ML estimates for real and hypothetical materials

Within ML-r2SCAN, PbCu3Ba2Ge4 (No. 115) is found to have an ε1 at 633 nm of 1.0.
Within ML-r2SCAN, Au2Sn2Ni4CrAl2 (No. 216) is found to have an ε1 at 633 nm of -2.1.
NiIn4La5 (No. 123) was studied in ML-r2SCAN, where its ε1 at 633 nm equals -3.0.
Within ML-r2SCAN, HfU6MnNb4Mo5 (I-4m2) is found to have an ε1 at 633 nm of -4.4.